tetragonal Pd15Co14Ga6In3La20 (No. 107); ML-r²SCAN; reflectance (650 nm): 54.6 %
monoclinic AlZn11La (No. 12); ML-r²SCAN; reflectance (650 nm): 71.3 %